* ZrGeS3Se (Cmc2_1): ML-r²SCAN + SOC valence-band spin splitting 3.75 meV
* Sr5Ta4O15 (P-3c1): ML-r²SCAN + SOC valence-band spin splitting 0.00 meV
* KFr5Br6 (C2/m): ML-r²SCAN + SOC valence-band spin splitting 0.00 meV
* VMgRb4H5Se3O17 (Cm): ML-r²SCAN + SOC valence-band spin splitting 0.06 meV
* Sn3Cd2BaF18 (P2_1): ML-r²SCAN + SOC valence-band spin splitting 0.12 meV
* Si14H18N4O4S2 (P-1): ML-r²SCAN + SOC valence-band spin splitting 0.00 meV
* CsTlHgBr4 (P21/m): ML-r²SCAN + SOC valence-band spin splitting 0.00 meV
* C15H13KRu2OTe2 (P-1): ML-r²SCAN + SOC valence-band spin splitting 0.00 meV
* SrCdS2O8 (P1): ML-r²SCAN + SOC valence-band spin splitting 0.15 meV
* Au2B2Se3Ca (C2): ML-r²SCAN + SOC valence-band spin splitting 40.57 meV
* ReBeON2H (Pm): ML-r²SCAN + SOC valence-band spin splitting 19.52 meV
* UYbCs4S4ClO17 (P-1): ML-r²SCAN + SOC valence-band spin splitting 0.01 meV
* ScKCs2F6 (Fm-3m): ML-r²SCAN + SOC valence-band spin splitting 0.00 meV
* NH4C2HO4 (P2_1/c): ML-r²SCAN + SOC valence-band spin splitting 0.00 meV
* LiVF6 (C2/m): ML-r²SCAN + SOC valence-band spin splitting 0.00 meV
* Na2RbCsF4 (P222_1): ML-r²SCAN + SOC valence-band spin splitting 0.39 meV
* Ru2RaO6 (P-31m): ML-r²SCAN + SOC valence-band spin splitting 0.00 meV
* Tl3SbF6 (C2/m): ML-r²SCAN + SOC valence-band spin splitting 0.00 meV
* FrRbGa2F8 (P-1): ML-r²SCAN + SOC valence-band spin splitting 0.00 meV
* AlGaSr2O5 (Cmc2_1): ML-r²SCAN + SOC valence-band spin splitting 0.13 meV
* SrYb2RaO5 (I4/mcm): ML-r²SCAN + SOC valence-band spin splitting 0.01 meV
* YBaLiO3 (Cmcm): ML-r²SCAN + SOC valence-band spin splitting 0.00 meV
* LiNaSeO4 (P2_1/c): ML-r²SCAN + SOC valence-band spin splitting 0.00 meV
* CsKSiF6 (P312): ML-r²SCAN + SOC valence-band spin splitting 1.29 meV